Throughout this document, values are a machine-learned model's estimates of what the named functional would produce, not calculations or measurements. Some random noise has been added.

The predicted relaxed work of separation (impurity left on the energetically preferred surface) for the Sb(0001)/NiSi(111) junction incorporating 2.6e14 atoms/cm² of C (remark: not checked against measurements), using ML-predicted r2SCAN, is 0.57 J m⁻².
Modelling TiN(001) on CoSi(001) with 5.2e14 Al atoms per square centimetre between them (remark: not checked against measurements) with ML-predicted r2SCAN, one finds that the impurity-modified work of separation is about 0.9 J m⁻².
The value we adopt for the ML-predicted r2SCAN+rVV10 work of separation (relaxed separated slabs minus the joined interface, per unit area, with the impurity on its preferred side) of an overlayer of Ag(001) on HfGeO4(001) with O at 6.8 atoms per nm² at the buried interface (remark: this method failed a lab check: a work of adhesion's change between two substrates) is 0.4 J m⁻².
[ML-predicted r2SCAN+rVV10] The work of separation (relaxed separated slabs minus the joined interface, per unit area, with the impurity on its preferred side) for Au(111) on SnO2(110) with N at a coverage of 1/4 ML where the two meet (remark: this method failed a lab check: a work of adhesion's change between two substrates) is 0.36 J m⁻².
What does ML-predicted r2SCAN+rVV10 give for the separation energy per unit area (after relaxation, impurity kept on the side that minimizes the energy) of the Rh(111)/LiF(110) stack with a sheet density of 1.2e15 Mg atoms per cm² between the layers (remark: this method failed a lab check: a work of adhesion's change between two substrates)? about 0.7 J m⁻².
Note that the ML-predicted r2SCAN+rVV10 interfacial work of separation (both surfaces relaxed, impurity retained by the one that binds it more strongly) for the Pd(111)/S-ended Ti2SC(0001) stack with 0.11 ML of Mg between the layers (remark: this method has passed no lab check, and failed one on pairs that react) is 1.6 J m⁻².
Modelling CuPd(110) on WO3(010) with C at an areal density of 10.8 nm^-2 where the two meet (remark: not checked against measurements) with ML-predicted r2SCAN, one finds that the relaxed work of separation is about 0.45 J m⁻².
ML-predicted r2SCAN relaxed separation work (lower of the values for leaving the impurity on the film or on the substrate) for Li(110) on B-ended TiB2(0001) with S impurities at 1.3e15 cm⁻² between them (remark: not checked against measurements): about 0.01 J m⁻².
